Surrogate-model predictions

HfO₂ [#29], defect pair of an interstitial hydrogen atom and boron incorporated on the hafnium sublattice (Hᵢ–B(Hf)) by ML-hybrid DFT (HSE06) -> binding energy (positive if they attract) (B_Hf(-1) + H_i(+1) → B_Hf–H_i(0)) 1.37 eV
ZnS [#216], interstitial tin diffusion, zinc-blende, +2 charge state by ML-predicted DFT (r2SCAN) -> migration barrier 1.07 eV
sinoite (Si₂N₂O), defect pair of tungsten incorporated on the silicon sublattice and titanium incorporated on the silicon sublattice (W(Si)–Ti(Si)) by ML-hybrid DFT (HSE06) -> binding energy (positive if they attract) (Fermi level at the conduction band's bottom) -1.1 eV
tetragonal rutile SnO₂, defect pair of the tin vacancy and selenium incorporated on the oxygen sublattice (V(Sn)–Se(O)) by ML-hybrid DFT (HSE06) (remark: shallow levels aren't counted) -> transition level above valence band (+4/+3) 0.51 eV
MgO [Fm-3m], Ti migration by the interstitial mechanism, rock-salt, charge +1 by ML-estimated hybrid DFT (HSE06) -> migration barrier 0.93 eV
wurtzite GaN, defect pair of the nitrogen self-interstitial and fluorine incorporated on the nitrogen sublattice (Nᵢ–F(N)) by ML-predicted hybrid DFT (HSE06) -> binding energy (positive if they attract) (between neutral defects) 2.71 eV
bixbyite In₂O₃ [#206], defect pair of the oxygen vacancy and iodine incorporated on the oxygen sublattice (V(O)–I(O)) by estimated hybrid DFT (HSE06) (remark: shallow levels aren't counted) -> transition level above valence band (+5/+3) 0.12 eV
monoclinic ZrO₂ [#14], defect pair of gallium incorporated on the zirconium sublattice and gallium incorporated on the oxygen sublattice (Ga(Zr)–Ga(O)) by ML-estimated hybrid DFT (HSE06) -> binding energy (positive if they attract) (between neutral defects) 4.04 eV
InGaZnO4 [P2/m], Sc on Ga's site next to Zn on Ga's site, an ordered alloy by ML-hybrid DFT (HSE06) -> binding energy (positive if they attract) (Sc_Ga(0) + Zn_Ga(-1) → Sc_Ga–Zn_Ga(-1)) 0.04 eV
zincblende InP [#216], defect pair of magnesium incorporated on the indium sublattice and calcium incorporated on the indium sublattice (Mg(In)–Ca(In)) by ML-predicted hybrid DFT (HSE06) -> binding energy (positive if they attract) (Fermi level at the conduction band's bottom) -0.31 eV
BN [F-43m], Li on B's site next to interstitial C by ML-predicted hybrid DFT (HSE06) -> binding energy (positive if they attract) (Fermi level at mid-gap) 2.31 eV
HfSiO₄ [#141], defect pair of iron incorporated on the hafnium sublattice and beryllium incorporated on the silicon sublattice (Fe(Hf)–Be(Si)) by ML-predicted hybrid DFT (HSE06) -> binding energy (positive if they attract) (Be_Si(0) + Fe_Hf(+1) → Be_Si–Fe_Hf(+1)) 0.78 eV